Surrogate-model predictions

formula & theory & remark & work of separation [J m⁻²] \\
\hline
cubic SrPd$_{2}$ (100) on a cubic ZnS (110) substrate & ML-predicted r2SCAN+rVV10 & this method failed a lab check: work of separation & 1.31 \\
hexagonal Zr (0001) on a PbFCl-type LaSF (001) substrate & ML-predicted r2SCAN+rVV10 & this method failed a lab check: work of separation & 2.15 \\
monoclinic TaSe$_{3}$ (10-1) on a hexagonal Hf$_{5}$Ge$_{3}$ (0001) substrate & ML-predicted r2SCAN+rVV10 & - & 2.46 \\
Au(001) on CaCO3(10−14) (calcite structure) & ML-predicted r2SCAN+rVV10 & this method failed a lab check: a work of adhesion's change between two substrates & 0.57 \\